BaB2Se4 in Cccm, N substituting for Se, growth conditions giving the lowest defect formation energy by ML-r2SCAN+rVV10 with HSE06 band edges (remark: further charges may be stable) => formation energy ΔE_f with the Fermi level at the center of the bandgap 2.99 eV
amorphous Al45B26Si16K13 oxide by ML-r2SCAN+rVV10 (remark: a learned potential made the glass) => elastic modulus 58 GPa
BaGa2Te2S2 in Cccm by ML-r2SCAN+rVV10 (remark: without LO-TO splitting) => highest-frequency Γ mode without LO–TO splitting 357 cm⁻¹
(01-1)-oriented Y3ZrO6 surface in P-1, from the bulk band edges by ML-HSE06 => ionization potential 3.06 eV
CsSrCaPbBr7 in Pnma by ML-r2SCAN and r2SCAN+rVV10 => static dielectric constant 9.2
amorphous tungsten boron oxynitride (W0.85B0.15O1.535N0.827) by ML-r²SCAN (remark: a learned potential made the glass) => static dielectric constant 14.8
P63/mmc Ti(10-11) on Im-3m Ra(110) by ML-r2SCAN+rVV10 (remark: this method failed a lab check) => separation work 1.58 J m-2
Sc3NbSb2O12 in Pbam by ML-r2SCAN+rVV10, without spin-orbit coupling, averaged at 300 K, over all directions => mean hole effective mass m_h* 2.24 m0
LiYMnTe3 in P-3m1 by ML-r2SCAN+rVV10 => effective mass of holes 0.73 m0
Cu(111)/ScPO4(100) (zircon structure) stack by ML-r2SCAN+rVV10 (remark: this method failed a lab check) => ideal work of separation (W_sep) 0.64 J m-2
Zr2Ti2Ga3Au3C6 in Pmma by ML-r²SCAN => enthalpy of formation -0.49 eV/atom
(100)-oriented Sr3AsN surface in C2/m, from the bulk band edges by ML-HSE06 => ionization potential 2.45 eV